Machine-learning estimates, not calculations

## monoclinic HfO2, single Ta atom replacing Hf and the Ti_Hf substitutional defect on neighbouring sites
surrogate HSE06 results
fixed-charge binding energy (q = -2): 0.01 eV